interface of InAs$_{0.875}$Sb$_{0.125}$ with In$_{0.25}$Al$_{0.75}$As, pseudomorphic on InAs$_{0.875}$Sb$_{0.125}$(001) by ML-HSE06 + spin-orbit coupling (remark: this method failed a lab check) => conduction band offset of In$_{0.25}$Al$_{0.75}$As with respect to InAs$_{0.875}$Sb$_{0.125}$ 0.90 eV